# Neural-network predictions for possibly hypothetical materials

With ML-r2SCAN, we obtain for a neutral B vacancy in Ge20Al3B6 (Fm-3m, No. 225) (B-rich) a formation energy of 1.4 eV.